formula	theory	remark	low-frequency dielectric constant
amorphous Mg82O18 oxide	ML-DFT (r2SCAN)	a learned potential made the glass	10
amorphous Si₀.₉₂B₀.₀₈O₁.₉₆	ML-DFT (r2SCAN)	a learned potential made the glass	3.7
amorphous Se52P25Na18Al5 oxide	ML-DFT (r2SCAN)	a learned potential made the glass	8
amorphous Al₀.₇₇Ti₀.₂₃O₁.₆₁₅	ML-DFT (r2SCAN)	a learned potential made the glass	12
amorphous Ta61Ga15B13Sb11 oxide	ML-DFT (r2SCAN)	a learned potential made the glass	14
amorphous In₄₃P₄₁Si₁₆	ML-DFT (r2SCAN)	a learned potential made the glass	18
amorphous La₀.₅₇Si₀.₁₉Al₀.₁₂Hf₀.₁₂O₁.₆₅₅	ML-DFT (r2SCAN)	a learned potential made the glass	18
amorphous Sn₀.₆₆Zr₀.₁₈In₀.₁₆O₁.₉₂	ML-DFT (r2SCAN)	a learned potential made the glass	16
amorphous Ge₁₉In₃₈Te₄₃	ML-DFT (r2SCAN)	a learned potential made the glass	29
amorphous Zn42Ge40In18 oxide	ML-DFT (r2SCAN)	a learned potential made the glass	12
amorphous Ta₀.₆₂Si₀.₁₇Al₀.₁₅Hf₀.₀₆O₂.₂₃₅	ML-DFT (r2SCAN)	a learned potential made the glass	13
amorphous Sn₀.₅₈Zn₀.₂₃Al₀.₀₉Ga₀.₁O₁.₆₇₅	ML-DFT (r2SCAN)	a learned potential made the glass	14
amorphous Lu₀.₆₃Si₀.₃₇O₁.₆₈₅	ML-DFT (r2SCAN)	a learned potential made the glass	11
amorphous Si₀.₈₄Zn₀.₁₁Ge₀.₀₅O₁.₈₉	ML-DFT (r2SCAN)	a learned potential made the glass	4.4
amorphous Cu93Al7 oxynitride with 17% N	ML-DFT (r2SCAN)	a learned potential made the glass	14
amorphous Hf₀.₄₉Nb₀.₂₄Sr₀.₁₅Si₀.₁₂O₁.₉₇	ML-DFT (r2SCAN)	a learned potential made the glass	16